Surrogate-model predictions

We ran surrogate hybrid DFT (HSE06) on the In(Si)–Ag(C) complex in 3C-SiC and found that its binding energy for (Ag(C)–In(Si)) (q = 0) from Ag(C) (q = +1) + In(Si) (q = -1) (positive means attraction) is 1.23 eV. We ran ML-hybrid DFT (HSE06) on the O(i)–Al(Hf) complex in monoclinic HfO2 and found that its binding energy for Fermi level at the host's own trapped hole's level (positive means attraction) is 0.87 eV.